compound; symmetry; method; remark; highest zone-center phonon [cm-1]
AgBSe2; C2/c; ML-r2SCAN+rVV10; without LO-TO splitting; 689